Estimates, from a fitted model

# ML-estimated volume per atom [Å^3]; ML-estimated formation enthalpy per atom [eV/atom]
Rb3TaGe8 (I-42m): 27 -0.18
PtLa2SrO5: 15.0 -2.93
Ca32Si17O64: 13.0 -3.44
Mg2Al2Pr: 23 -0.34
cesium metaphosphate (CsPO3): 18.8 -2.58
WNb3O6: 11.7 -2.40
V4Bi2Ba3O16: 15.6 -2.51
Tm4F33Pt16: 14.5 -1.77